Surrogate-model predictions

compound	system	functional	remark	E(+3/+2) − E_VBM [eV]
monoclinic HfO2	Li at a site normally held by Hf as a nearest neighbour of one N atom in an interstitial position	surrogate HSE06	shallow levels aren't counted	0.51